Properties predicted by machine learning for possibly hypothetical materials.

formula, space group, theory, remark, result
In(101)/Si-ended V3Si(111) (A15 type), -, ML-r2SCAN+rVV10, this method failed a lab check, ideal work of separation 2.3 J m-2
"non-crystalline Ga–Ge–As–S (10 at.% Ga, 10 at.% Ge, 26 at.% As and 54 at.% S)", -, ML-HSE06, a learned potential made the glass, predicted electronic gap not counting tail states 2.4 eV
hexagonal Ca4ORh2Zn, P-6m2, ML-r2SCAN+rVV10, -, plasma frequency 3.4 eV
"non-crystalline W–Sn–Sb–S (25 at.% W, 11 at.% Sn, 39 at.% Sb and 25 at.% S)", -, ML-r2SCAN+rVV10, a learned potential made the glass, ρ 7.5 g/cm3
YPt3/α-Ga2O3(11-20) interface, -, ML-r2SCAN, -, interface energy E_int -0.1 J m-2
MoAl5/GaN(10-10) interface, -, ML-r2SCAN, -, interface energy E_int 0.5 J m-2
cubic TaC(100)/rhombohedral Sb(0001) stack, -, ML-r2SCAN+rVV10, this method failed a lab check, ideal work of separation 0.8 J m-2
Ba5Y2O8, C2/m, ML-HSE06, -, predicted bandgap energy 3.8 eV
ScAlSiO5, Pmma, ML-r2SCAN and HSE06, -, low-frequency dielectric constant 9
non-crystalline Al0.53Zr0.18Ti0.17Si0.12Ox, -, ML-r2SCAN with HSE06's shift, a learned potential made the glass; this method failed a lab check, predicted E_Tauc 4.4 eV
non-crystalline B0.43La0.37Zr0.2Ox, -, ML-r2SCAN with HSE06's shift, a learned potential made the glass; this method failed a lab check, predicted E_Tauc 5.7 eV
trigonal CdBaSeS, P3_121, ML-r2SCAN, -, incompressibility 39 GPa
Imma BaPbO3(121) on Fddd SrN6(011), -, ML-r2SCAN+rVV10 with HSE06 band edges, -, barrier height for holes going from BaPbO3 to SrN6 0.1 eV
hexagonal Pb2Sc7N6 (lead scandium nitride), P6_3/mmc, "ML-r2SCAN, quasi-harmonic to first order", -, average linear CTE at room temperature (r2SCAN) 9 ppm/K
tetragonal Zr-Nb compound ZrNb9(2 1 0), P4/m, ML-r2SCAN, -, work function 3.9 eV
Sc2Pt/CdTe(001) interface, -, ML-r2SCAN, -, interface energy E_int -0.2 J m-2